Rough figures, taken from calculations and perturbed at random.

Using approximate r2SCAN+rVV10, we find that the unrelaxed interfacial cleavage energy for monolayer MoS2 on Al(111) is about 0.5 J/m2.
Entry for graphite/ML MoSSe (Se side down): approximate r2SCAN+rVV10 unrelaxed interfacial cleavage energy = about 0.13 J/m2.
In the case of crystalline Zr3MoN4 on amorphous HfO2 with 2 O/nm² between them (remark: a learned potential made the glass), the work of separation with slabs frozen at the interface geometry from approximate DFT-r2SCAN is about 4.27 J/m2.
In the approximate DFT-r2SCAN description of In$_3$Pt on top of amorphous HfO$_2$ (remark: a learned potential made the glass), the work of separation with slabs frozen at the interface geometry is about 0.4 J/m2.
Approximate r2SCAN+rVV10 puts the unrelaxed interfacial cleavage energy for monolayer BiOI on Ru(11-20) at about 0.9 J/m2.
The approximate DFT-r2SCAN prediction for the work of separation with slabs frozen at the interface geometry of crystalline Zr$_3$ScC$_4$ on top of amorphous HfO$_2$ (remark: a learned potential made the glass) is 3.83 J/m2.
Going by approximate DFT-r2SCAN, the work of separation with slabs frozen at the interface geometry for crystalline W3Sc on amorphous HfSiO4 with 4.5 O/nm² between them (remark: a learned potential made the glass) should be about 2.44 J/m2.
For a system consisting of Cd(0001)/ML MoSSe (Se side down), the approximate r2SCAN+rVV10 unrelaxed interfacial cleavage energy is about 0.26 J/m2.
What does approximate DFT-r2SCAN give for the work of separation with slabs frozen at the interface geometry of crystalline Ta$_3$Ni on top of amorphous Al$_2$O$_3$, interfacial oxygen 4.5 nm⁻² (remark: a learned potential made the glass)? 2.84 J/m2.
The work of separation with slabs frozen at the interface geometry that approximate DFT-r2SCAN assigns to Mo$_3$Sc on top of amorphous ZrO$_2$ (remark: a learned potential made the glass) is 3.78 J/m2.
Approximate DFT-r2SCAN puts the work of separation with slabs frozen at the interface geometry for AgNb on top of amorphous SiO$_2$ (remark: a learned potential made the glass) at about 0.3 J/m2.
As for largely disordered Mg on top of amorphous HfO$_2$, interfacial oxygen 2 nm⁻² (remark: a learned potential made the glass), the work of separation with slabs frozen at the interface geometry with approximate DFT-r2SCAN comes out at about 3.06 J/m2.
Property: work of separation with slabs frozen at the interface geometry; system: crystalline Nb$_3$Cr on top of amorphous HfO$_2$ (remark: a learned potential made the glass); approximate DFT-r2SCAN value: 2.96 J/m2.
The approximate DFT-r2SCAN result for the work of separation with slabs frozen at the interface geometry of largely disordered Au3Al on amorphous Al2O3 with 4.5 O/nm² between them (remark: a learned potential made the glass) is about 3.4 J/m2.
For the work of separation with slabs frozen at the interface geometry for crystalline AlTi on top of amorphous HfSiO$_4$, interfacial oxygen 4.5 nm⁻² (remark: a learned potential made the glass), the approximate DFT-r2SCAN value is 1.8 J/m2.
The approximate r2SCAN+rVV10 functional places the unrelaxed interfacial cleavage energy for Zr(0001)/ML WSSe (S side down) at 3.32 J/m2.
As for monolayer HfS2 on Cu(100), the unrelaxed interfacial cleavage energy with approximate r2SCAN+rVV10 comes out at about 1.5 J/m2.
